Surrogate-model predictions

We ran ML-estimated r2SCAN+rVV10 on Fm-3m ZrN(100) on top of P4_2/mnm ZnF2(101) (remark: this method failed a lab check: work of separation) and found that its work of separation is 1.7 J/m2.